Estimates for ideal, clean interfaces

Q: What does ML-r2SCAN+rVV10 give for α-Al(111) on TiSi2-type RuAl₂(111) (remark: this method failed a lab check: work of separation)?
A: The separation work is 2.19 J/m².

Task: estimate the ML-r2SCAN+rVV10 result for cubic LaCd(110) on hexagonal Hf(0001).
Answer: separation work 2.51 J/m²

Q: What does ML-r2SCAN+rVV10 give for F-43m BN(100) on R-3c LaAlO3(01-12)?
A: The separation work is 2.97 J/m².

Q: What does ML-r2SCAN+rVV10 give for hexagonal FeSn(202̄1) on orthorhombic SrSn(010)?
A: The separation work is 1.09 J/m².

Task: estimate the ML-r2SCAN+rVV10 result for tetragonal MoSi₂(001) on tetragonal HgCdTe₂(100) [zincblende (110)] (remark: this method failed a lab check: work of separation).
Answer: separation work 0.93 J/m²

Task: estimate the ML-r2SCAN+rVV10 result for orthorhombic Mo₂C(111) on β-BaCu₄S₃(021) (remark: this method failed a lab check: work of separation).
Answer: separation work 2.54 J/m²

Task: estimate the ML-r2SCAN+rVV10 result for I4/m Ta4N5(100) on I4/mmm Ca4Sb2O(001) (remark: this method failed a lab check: work of separation).
Answer: separation work 1.1 J/m²

Q: What does ML-r2SCAN+rVV10 give for hexagonal Tm(0001) on hexagonal Hf₅Ge₃(0001)?
A: The separation work is 3.02 J/m².

Task: estimate the ML-r2SCAN+rVV10 result for Fm-3m Co2MnGe(110) on P63/mmc Ti3Al(0001).
Answer: separation work 4.61 J/m²

Task: estimate the ML-r2SCAN+rVV10 result for R-3m PtCoO2(11-20) on Pm-3m TiRe(100).
Answer: separation work 4.23 J/m²

Q: What does ML-r2SCAN+rVV10 give for Cmcm Pd3S(110) on P63/m Nb3Te4(10-10)?
A: The separation work is 1.99 J/m².

Task: estimate the ML-r2SCAN+rVV10 result for cubic FeNi₃(110) on orthorhombic Zr₃AlN(021).
Answer: separation work 4.38 J/m²

Q: What does ML-r2SCAN+rVV10 give for hexagonal Ho(101̄1) on CsCl-type YbIn(110)?
A: The separation work is 2.07 J/m².

Task: estimate the ML-r2SCAN+rVV10 result for orthorhombic Ni₂Ge(100) on rhombohedral Pd₂₀Te₇(112̄0).
Answer: separation work 2.55 J/m²

Task: estimate the ML-r2SCAN+rVV10 result for orthorhombic SrSn(001) on orthorhombic ZnSiN₂(100) (remark: this method failed a lab check: work of separation).
Answer: separation work 1.5 J/m²

Q: What does ML-r2SCAN+rVV10 give for fcc Cu(111) on trigonal BaMg₂As₂(101̄1) (remark: this method failed a lab check: work of separation)?
A: The separation work is 1.19 J/m².

Task: estimate the ML-r2SCAN+rVV10 result for orthorhombic Pd₂B(110) on L21 Co₂FeAl(111).
Answer: separation work 3.56 J/m²

Q: What does ML-r2SCAN+rVV10 give for tetragonal CuAl₂(101) on L12 VIr₃(100)?
A: The separation work is 4.78 J/m².

Task: estimate the ML-r2SCAN+rVV10 result for orthorhombic NiSi(001) on tetragonal TiH₂(112).
Answer: separation work 2.39 J/m²

Task: estimate the ML-r2SCAN+rVV10 result for face-centered cubic Ni(111) on MAX-phase Zr₂InN(0001).
Answer: separation work 5 J/m²

Q: What does ML-r2SCAN+rVV10 give for perovskite Ti₃AlN(100) on cubic SrF₂(111) (remark: this method failed a lab check: work of separation)?
A: The separation work is 0.64 J/m².

Task: estimate the ML-r2SCAN+rVV10 result for P63/mmc PtSb(10-11) on Fm-3m NaCl(110) (remark: this method failed a lab check: work of separation).
Answer: separation work 0.51 J/m²

Q: What does ML-r2SCAN+rVV10 give for orthorhombic CuTe(001) on tetragonal Zr₂Ni(110)?
A: The separation work is 2.14 J/m².

Q: What does ML-r2SCAN+rVV10 give for δ-Ni₂Si(001) on orthorhombic TlI(010) (remark: this method failed a lab check: work of separation)?
A: The separation work is 0.9 J/m².

Task: estimate the ML-r2SCAN+rVV10 result for cubic Ti₂C(100) on cubic HfN(100).
Answer: separation work 4.52 J/m²

Task: estimate the ML-r2SCAN+rVV10 result for Fm-3m TiN(100) on Pm-3m KMnF3(100) (remark: this method failed a lab check: work of separation).
Answer: separation work 1.95 J/m²

Q: What does ML-r2SCAN+rVV10 give for perovskite LaRhO₃(001) on cubic RbCaF₃(110)?
A: The separation work is 1.02 J/m².

Q: What does ML-r2SCAN+rVV10 give for tetragonal NbPd₃(001) on orthorhombic Sb₂S₃(100) (remark: this method failed a lab check: work of separation)?
A: The separation work is 2.36 J/m².

Task: estimate the ML-r2SCAN+rVV10 result for hexagonal Zn(0001) on rhombohedral CaCN₂(112̄0) (remark: this method failed a lab check: work of separation).
Answer: separation work 0.61 J/m²

Q: What does ML-r2SCAN+rVV10 give for Pm-3m LuMg(100) on P-3m1 TiTe2(0001)?
A: The separation work is 1.92 J/m².

Task: estimate the ML-r2SCAN+rVV10 result for Fm-3m Pd(110) on Pm-3m LaZn(110).
Answer: separation work 4.2 J/m²

Q: What does ML-r2SCAN+rVV10 give for P4/mmm MnIr(110) on I-42d CuGaSe2(110) (remark: this method failed a lab check: work of separation)?
A: The separation work is 2.12 J/m².